At the ML-r²SCAN level, amorphous W0.59Si0.34Hf0.07O2.59 (remark: a learned potential made the glass) shows a static dielectric constant of 7.6.

According to ML-r²SCAN, amorphous Al0.66Mg0.21La0.13O1.395 (remark: a learned potential made the glass) has a static dielectric constant of 11.0.

According to ML-r²SCAN, amorphous Si0.48Ba0.41Ti0.11O1.59 (remark: a learned potential made the glass) has a static dielectric constant of 10.5.

According to ML-r²SCAN, amorphous Si0.95Y0.05O1.975 (remark: a learned potential made the glass) has a static dielectric constant of 4.22.

According to ML-r²SCAN, amorphous Bi72B28 oxide (remark: a learned potential made the glass) has a static dielectric constant of 22.3.

At the ML-r²SCAN level, amorphous Y0.76Ge0.24O1.62 (remark: a learned potential made the glass) shows a static dielectric constant of 16.2.

According to ML-r²SCAN, amorphous La0.77Lu0.23OxNy (N/(N+O) = 0.18) (remark: a learned potential made the glass) has a static dielectric constant of 24.7.

At the ML-r²SCAN level, amorphous Ga17Mg55N16O12 (2.283 g/cc) (remark: a learned potential made the glass) shows a static dielectric constant of 12.9.

At the ML-r²SCAN level, amorphous BiOxNy (N/(N+O) = 0.49) (remark: a learned potential made the glass) shows a static dielectric constant of 28.4.

At the ML-r²SCAN level, amorphous Fe56H25Si19 at 2.037 g/cm³ (remark: a learned potential made the glass) shows a static dielectric constant of 13.3.

At the ML-r²SCAN level, amorphous Hf59Si24Ba17 oxynitride with 12% N (remark: a learned potential made the glass) shows a static dielectric constant of 14.3.

At the ML-r²SCAN level, amorphous Sb16Se65Te19 (remark: a learned potential made the glass) shows a static dielectric constant of 22.6.

According to ML-r²SCAN, amorphous Zn0.53Hf0.32Ti0.15O1.47 (remark: a learned potential made the glass) has a static dielectric constant of 18.1.

At the ML-r²SCAN level, amorphous Mg0.47Sr0.44Ti0.09O1.09 (remark: a learned potential made the glass) shows a static dielectric constant of 12.7.

At the ML-r²SCAN level, As12In52Y36 glass (remark: a learned potential made the glass) shows a static dielectric constant of 19.4.

According to ML-r²SCAN, amorphous Sn41Ga28Zr16In15 oxide (remark: a learned potential made the glass) has a static dielectric constant of 15.2.